Predictions of a model fitted to DFT for real and hypothetical materials (not simulated directly):

ML-HSE06 gives Rb2Ti30Mo6N39 (P-31m) a predicted band gap Eg of 0.0 eV.
ML-r²SCAN gives the (112) surface of Sc2TiMoO8 (Cmmm) (from the bulk band edges) an ionisation energy of 7.2 eV.
ML-r²SCAN+rVV10 predicts that non-crystalline SiO2-Nb2O5-ZnO (molar ratio 54.2:20.5:25.3) (remark: a learned potential made the glass) has a Young's modulus of elasticity of 63 GPa.
ML-r²SCAN+rVV10 gives Co (0001)/ZnF2 (100) (rutile structure) (remark: this method failed a lab check) a work of separation of 0.8 J m⁻².
ML-HSE06 predicts that Na3SeI (Pnma) has a predicted band gap Eg of 3.1 eV.
ML-r²SCAN predicts that amorphous Mo56N25Si13B6 (remark: a learned potential made the glass) has a mass density of 8.0 g cm⁻³.
ML-r²SCAN+U gives Zn2STa2O8 (C2/c) a CBM effective mass of 2.7 m_e.
ML-r²SCAN with HSE06's shift predicts that amorphous Zr86Si9Ba5 oxide (remark: a learned potential made the glass; this method failed a lab check) has a predicted optical gap E_opt from Tauc extrapolation of 5.2 eV.